Task: estimate the ML-r²SCAN result for Ca2AgAl7 (P-4m2).
Answer: intensity reflection coefficient at 450 nm 63.1 %

Task: estimate the ML-r²SCAN result for Co3Ni (P-6m2).
Answer: intensity reflection coefficient at 450 nm 68.2 %

Q: What does ML-r²SCAN give for TiNb5Al10B4 (P4/m)?
A: The intensity reflection coefficient at 450 nm is 48.5 %.

Task: estimate the ML-r2SCAN+rVV10 result for Ac2P (R-3m).
Answer: intensity reflection coefficient at 450 nm 30.4 %

Task: estimate the ML-r²SCAN result for Sc4HfV5 (C2/m).
Answer: intensity reflection coefficient at 450 nm 49.8 %

Task: estimate the ML-r²SCAN result for MnV3ZnGa5Ir2 (P4/nmm).
Answer: intensity reflection coefficient at 450 nm 51.3 %

Task: estimate the ML-r²SCAN result for CuMnS2 (P-4m2).
Answer: intensity reflection coefficient at 450 nm 23.7 %

Task: estimate the ML-r²SCAN result for NbSiBi (P4/mmm).
Answer: intensity reflection coefficient at 450 nm 53.5 %

Q: What does ML-r²SCAN give for Pd7NiGa2 (I4/mmm)?
A: The intensity reflection coefficient at 450 nm is 56.9 %.

Task: estimate the ML-r²SCAN result for Mo2Ga (I4/mmm).
Answer: intensity reflection coefficient at 450 nm 56.0 %

Q: What does ML-r²SCAN give for HfRhTiAl (I-4m2)?
A: The intensity reflection coefficient at 450 nm is 48.7 %.

Task: estimate the ML-r²SCAN result for Ca3Rh8B6 (Fmmm).
Answer: intensity reflection coefficient at 450 nm 42.3 %

Task: estimate the ML-r²SCAN result for V4AuN2S (P-6m2).
Answer: intensity reflection coefficient at 450 nm 55.3 %

Task: estimate the ML-r²SCAN result for NbMnAgRu (F-43m).
Answer: intensity reflection coefficient at 450 nm 58.5 %

Q: What does ML-r²SCAN give for Mg2Zr7 (P-31m)?
A: The intensity reflection coefficient at 450 nm is 57.5 %.

Q: What does ML-r²SCAN give for Zr2BiB (R-3m)?
A: The intensity reflection coefficient at 450 nm is 48.0 %.

Q: What does ML-r²SCAN give for ordered Ba0.5Sr0.5Ca2TiO (Cmcm)?
A: The intensity reflection coefficient at 450 nm is 43.4 %.

Q: What does ML-r²SCAN give for CaCeAu2 (Fm-3m)?
A: The intensity reflection coefficient at 450 nm is 34.1 %.

Q: What does ML-r²SCAN give for Pd7AsP2 (I4/mmm)?
A: The intensity reflection coefficient at 450 nm is 46.4 %.

Task: estimate the ML-r²SCAN result for Mg2BaAl (P6_3/mmc).
Answer: intensity reflection coefficient at 450 nm 57.3 %

Task: estimate the ML-r²SCAN result for CsBi2F8 (I-4m2).
Answer: intensity reflection coefficient at 450 nm 7.4 %

Task: estimate the ML-r²SCAN result for Mg4Pt2AgCo (R-3m).
Answer: intensity reflection coefficient at 450 nm 64.5 %

Task: estimate the ML-r²SCAN result for MoRh2Cu (Cmcm).
Answer: intensity reflection coefficient at 450 nm 66.0 %

Q: What does ML-r²SCAN give for Ir3InPd2 (P6/mmm)?
A: The intensity reflection coefficient at 450 nm is 64.2 %.